# ML estimates (not simulated directly)

ML-r²SCAN+rVV10 shifted to the HSE06 gap run on SrIn2S4 (space group I422) finished: efficiency of an ideal solar cell 0.5 μm thick by direct absorption = 1.1 %
ML-r²SCAN+rVV10 run on AuY6Se5 (space group P-62m) finished: cohesive energy = 5.52 eV/atom
ML-r²SCAN shifted to the HSE06 gap run on Cu2GeP2O7 (space group P-1) finished: onset of direct absorption at 1 per μm = 3.75 eV
ML-r²SCAN+rVV10 run on Au2Y5Se2 (space group Cmce) finished: rms Fermi velocity = 2.20 ×10⁵ m/s